About these data: all values are estimated by a machine-learned model of the named method and are neither calculated nor measured. Some random noise has been added.

[ML-predicted r²SCAN] The bulk-to-interface transfer energy (dopant energy at the best interface site minus that in the semiconductor) for the Zr interstitial at the buried interface of LaSn3-covered Si (110) (remark: an idealized interface) is -2.40 eV.
Property: bulk-to-interface segregation energy; system: S at an interstitial site at the Si (100) face beneath a layer of a-Al0.6Si0.4O1.7 (remark: an idealized interface; a learned potential made the glass); ML-predicted r²SCAN value: -2.60 eV.
The table lists the ML-predicted r²SCAN best-site segregation energy (interface minus semiconductor interior) for Mg on the Si sublattice at the junction of HfN and SiGe (110) (remark: an idealized interface) as -1.5 eV.
We consider interstitial Sc in the interfacial region of Hf5Ge3/Si (111) (remark: an idealized interface), for which the ML-predicted r²SCAN minimum segregation energy (interface minus semiconductor interior, at the most favourable site) is -3.2 eV.
Evaluating the segregation energy (minimum dopant energy over interface sites minus its energy within the semiconductor) for GdSi on Ge (110) with the Nb interstitial at the interface (remark: an idealized interface) with ML-predicted r²SCAN gives -4.21 eV.
